crystal	method	remark	valence offset (film less substrate) [eV]
film of KF(100) [Fm-3m] on PtF4(100) [Fdd2]	ML-r²SCAN+rVV10 with HSE06 band edges	-	0.95
Pm-3m TlBr(110) on P-421m BaSe3(100)	ML-r²SCAN+rVV10 with HSE06 band edges	-	-0.36
film of La2SiO5(10-1) [P21/c] on ZrO2(110) [P21/c]	ML-r²SCAN+rVV10 with HSE06 band edges	-	-0.21
film of CaF2(110) [Fm-3m] on CuGaS2(103) [I-42d]	ML-r²SCAN+rVV10 with HSE06 band edges	-	-4.53
film of K2PtS2(011) [Immm] on ZrS2(0001) [P-3m1]	ML-r²SCAN+rVV10 with HSE06 band edges	-	0.85
film of MgF2(101) [P42/mnm] on Na2S5(011) [Pnma]	ML-r²SCAN+rVV10 with HSE06 band edges	-	-5.01
film of Bi2SiO5(100) [Cmc21] on SrTiO3(110) [Pm-3m], fit 2	ML-r²SCAN+rVV10 with HSE06 band edges	-	-0.09
film of Al2TiO5(010) [Cmcm] on BaMg2As2(0001) [P-3m1]	ML-r²SCAN+rVV10 with HSE06 band edges	-	-3.93
film of PrCuS2(001) [P21/c] on Ba2PCl(10-14) [R-3m]	ML-r²SCAN+rVV10 with HSE06 band edges	4f levels left out	-0.52
film of ZrSe3(001) [P21/m] on MoO3(100) [Pnma]	ML-r²SCAN+rVV10 with HSE06 band edges	-	2.87
Fd-3m Gd2Ti2O7(110) on Pnma BaCl2(001)	ML-r²SCAN+rVV10 with HSE06 band edges	4f levels left out	-0.01
film of HgI2(001) [P42/nmc] on GeSb2Te4(0001) [R-3m]	ML-r²SCAN+rVV10 with HSE06 band edges	-	-1.54
film of Zn3P2(001) [P42/nmc] on Cu2HgSiTe4(103) [I-42m]	ML-r²SCAN+rVV10 with HSE06 band edges	-	0.21
film of ZrGeTe4(010) [Cmc21] on Bi2MoO6(100) [Pca21]	ML-r²SCAN+rVV10 with HSE06 band edges	-	2.69
film of BaZnF4(010) [Cmc21] on Mg2NF(001) [I41/amd]	ML-r²SCAN+rVV10 with HSE06 band edges	-	-4.56
film of NaBr(100) [Fm-3m] on Ba2TiO4(10-1) [P21/c]	ML-r²SCAN+rVV10 with HSE06 band edges	-	-0.02
film of SmSI(0001) [R-3m] on BaMg2As2(10-11) [P-3m1]	ML-r²SCAN+rVV10 with HSE06 band edges	4f levels left out	-2.63
film of SnO2(110) [P42/mnm] on SiC2N4(100) [Pn-3m]	ML-r²SCAN+rVV10 with HSE06 band edges	-	-1.35
film of KMgF3(100) [Pm-3m] on CsICl2(12-32) [R-3m]	ML-r²SCAN+rVV10 with HSE06 band edges	-	-2.54
film of MnTiO3(0001) [R-3] on ScCl3(0001) [R-3]	ML-r²SCAN+rVV10 with HSE06 band edges	-	3.52
film of NaI(110) [Fm-3m] on CaSnO3(001) [Pnma]	ML-r²SCAN+rVV10 with HSE06 band edges	-	1.00
Fm-3m KBr(100) on I-42d AgAlTe2(110)	ML-r²SCAN+rVV10 with HSE06 band edges	-	-2.36
P-3m1 BaMg2Bi2(0001) on I-42d MgGeP2(001)	ML-r²SCAN+rVV10 with HSE06 band edges	-	0.87
film of Sr2Ge(001) [Pnma] on PbSe(100) [Fm-3m], fit 4	ML-r²SCAN+rVV10 with HSE06 band edges	-	0.60